# A fitted model's guesses for known or invented materials

| Formula | Symmetry | System | Method | Result |
|---|---|---|---|---|
| Al₂PtRu | Fm-3m | - | ML-r2SCAN | resistivity–mean free path product (ρλ) 17.9 ×10⁻¹⁶ Ω m² |
| NaO₅TaTh | P4/nmm | T/K = 300 | ML-r2SCAN | lattice component of thermal conductivity (κl) 2.79 W/m-K |
| Fe2O(SbO4) | I41/amd | (111) surface | ML-r2SCAN | mean tensile surface stress (τ11 + τ22)/2 0.30 N/m |
| H₁₄N₄P₁₂ | P-1 | - | ML-r2SCAN+rVV10 | ratio of bulk modulus to shear modulus 1.85 |
| Au₃Ba₆Ga₂SiSn | Amm2 | - | ML-r2SCAN | N(EF) with SOC 0.537 per eV per atom |
| Ag₄GaO₃₂P₈Sc₃ | P2₁2₁2₁ | T/K = 300 | ML-r2SCAN+U | median MFP of heat-carrying phonons 11.7 nm |
| ThPS | Immm | - | ML-r2SCAN | imaginary part of the interband dielectric function at 5 eV 10.7 |
| SrNiCuMg | R3m | - | ML-r2SCAN | transverse acoustic velocity 2.24 km/s |
| NbNiO₃ | R3 | T/K = 300 | ML-r2SCAN+U | median lifetime of heat-carrying phonons 9.7 ps |
| Ag₂Ba₂S₂Se | C2/m | - | ML-r2SCAN+rVV10 shifted to the HSE06 gap | η_max of an ideal 0.5 μm thick solar cell (direct transitions only) 18.8 % |
| Zn0.625Cd0.375Te/In0.0625Al0.25Ga0.6875As0.375Sb0.625 on InP(001) | - | - | ML-HSE06+SOC | estimated Eg(first layer) 1.50 eV |
| Ag₂HgIn₂S₅ | Cm | - | ML-r2SCAN | cv at 298 K 0.287 kJ/(kg K) |
| LiCrF4 | P21/c | - | ML-r2SCAN+U+rVV10 | largest spin magnetic moment in an atom-centered sphere 2.36 μ_B |
| CuCd2AlS4 | I-42m | - | ML-r2SCAN | Debye temperature (ΘD) 290 K |
| Ba₂Br₂I₁₆K₁₀Pt | C2/m | - | ML-r2SCAN+rVV10 | estimated minimum direct band gap 1.63 eV |
| Ag₂STe₃Y₂ | Cm | T/K = 300 | ML-r2SCAN | CV 1.46 MJ/(m³ K) |